Surrogate-model predictions

At the ML-predicted HSE06 level, F substituting for O adjacent to Na at an interstitial site in α-quartz GeO₂ [P3₁21] (remark: shallow levels aren't counted) shows a transition level (2+/0) above E_v of 3.24 eV. At the surrogate HSE06 level, Be substituting for In adjacent to Ge substituting for In in bixbyite In₂O₃ shows an E_bind for Be(In)′ + Ge(In)• -> (Be(In)-Ge(In))× (energy released on pairing) of 0.44 eV. According to ML-estimated HSE06, La substituting for Ga adjacent to an In vacancy in InGaZnO₄ [P2/m] (compositionally ordered alloy) has an E_bind for La(Ga)× + V(In)′′′ -> (La(Ga)-V(In))′′′ (energy released on pairing) of 0.48 eV. According to ML-predicted HSE06, La on C's site next to interstitial C in C [Fd-3m] (remark: shallow levels aren't counted) has a double donor level (2+/1+) below E_c of 4.46 eV.